Machine-learned estimates follow: all values approximate what the named method would give, and none is a calculation or measurement. Some random noise has been added.

The value we adopt for the ML-predicted HSE06 hybrid DFT binding energy (positive if bound) for neutral pair from neutral constituents of the silver–nickel complex (Ag_Ti–Ni_i) in rutile TiO2 is 3.9 eV.
Evaluating the pair binding energy for a complex of an extra Pd atom on the monolayer and a single Zn atom replacing W at nearest-neighbour separation in 1L-WSe2 (remark: all defects neutral) with ML-predicted HSE06 hybrid DFT gives 2.3 eV.
ML-predicted HSE06 hybrid DFT | a Vac_N-Se_N pair in BN (F-43m) | E_bind for neutral pair from neutral constituents (isolated defects minus complex) | 2.86 eV
ML-predicted HSE06 hybrid DFT | O-site Se adjacent to a Ti interstitial defect in wurtzite beryllium monoxide | association energy (positive if bound) for neutral defects | -0.6 eV
Here the binding energy (positive if they attract) (between neutral defects) for indium replacing zinc neighboring cobalt replacing zinc in zinc-blende ZnTe is given by ML-predicted HSE06 hybrid DFT as about 1.1 eV.
According to ML-predicted HSE06 hybrid DFT, the pair binding energy (> 0 is attractive) for neutral defects for the Pd_i-Nb_i complex in α-quartz germania equals about 2.4 eV.
If you need the binding energy of the complex for neutral defects (> 0 is attractive) for the Alᵢ-Bi_{O} complex in θ-aluminum oxide, ML-predicted HSE06 hybrid DFT gives 2.8 eV.
Method: ML-predicted HSE06 hybrid DFT; property: binding energy for neutral defects (positive = bound); structure: a complex of an O interstitial and substitutional Sr on the Ga site (O_i–Sr_Ga) in zinc-blende gallium antimonide (F-43m); value: about 1.4 eV.
The ML-predicted HSE06 hybrid DFT functional places the pair binding energy for neutral defects (energy cost of separating the pair) for selenium at the sulfur position adjacent to a sulfur vacancy in 2H-WS2 (P63/mmc, No. 194) at 0.3 eV.
For reference, the ML-predicted HSE06 hybrid DFT E$_{bind}$ (positive if bound) for neutral pair from neutral constituents for the Ti$_{\mathrm{i}}$–S$_{\mathrm{C}}$ pair in 4H-SiC is 0.4 eV.
The binding energy (drop in energy from two distant neutral defects to one neutral pair) that ML-predicted HSE06 hybrid DFT assigns to the nearest-neighbour configuration of substitutional Ru on the Te site and one N atom adsorbed on the sheet in 1L-MoTe2 is 2.2 eV.
